Estimates, from a fitted model

Columns: ML-estimated second-order elastic constant C33 [GPa]; ML-estimated room-temperature thermal conductivity [W/(m K)]; ML-estimated formation enthalpy [eV per atom]; ML-estimated Young's modulus [GPa]; ML-estimated Debye temperature [kelvins]
Sr2Fe8Si7, 210, 4.08, -0.37, 196, 465
Ba0.0088Hf0.044Mg0.0352Al0.912N, 340, 12.1, -1.6, 278, 824
B2GeMo5, 400, 22.0, -0.36, 361, 484
SrSnF6 [R-3, No. 148], 34, 2.54, -3.3, 25.9, 212
C14 Laves phase CaCd2, 76, 31.8, -0.32, 58, 223
Sr9Ga2P6O27, 170, 1.69, -3.1, 108, 450
Pd6W [R-3m, No. 166], 310, 23.8, -0.09, 212, 308
MoSe0.75Te1.25, 53, 14.0, -0.48, 73, 221
Sr0.6Mg0.4F2, 120, 3.01, -4.1, 90, 409
C2NF5, 18, 2.41, -1.2, 9.1, 177
Mg0.044Zr0.044In0.0456Al0.8664N, 330, 10.3, -1.5, 265, 809
V0.05Ni0.95F2, 200, 7.2, -2.3, 114, 461
TbNO4, 160, 3.43, -1.8, 87, 374
Mn1.5Sn2.5, 110, 8.4, -0.08, 93, 257
Re2O9, 31, 2.81, -1.1, 23.6, 172
RuGe2, 300, 6.1, -0.27, 221, 444
GaO4V, 170, 3.86, -2.3, 144, 514
Dy0.92Er0.08, 75, 7.6, -0.06, 61, 177
Ti1.4Al0.6, 200, 8.5, -0.28, 151, 489
BO8RbTe2, 100, 2.73, -1.6, 85, 328
PdCO3, 90, 8.7, -1.1, 81, 362
As3In3O15Tl2, 140, 4.24, -1.5, 96, 317
Fe0.8Co0.2Pt, 300, 60, -0.23, 223, 305
WB0.8Si1.2, 511, 29.5, -0.32, 397, 535
Sm2Be2SiO7, 290, 3.50, -3.5, 210, 569
NdSiO3, 230, 2.50, -3.5, 158, 462
Mg0.044Hf0.0101Zr0.0339Al0.912N, 330, 13.5, -1.6, 274, 851
Al2SnTa5, 310, 11.5, -0.26, 226, 292
CdClF [P4/nmm, No. 129], 63, 1.90, -1.9, 54, 245
In0.03Lu0.97, 80, 11.6, -0.15, 71, 182
TmEuCd, 52, 13.7, -0.29, 45.8, 157
CaZn(CO3)2, 120, 3.11, -2.1, 112, 513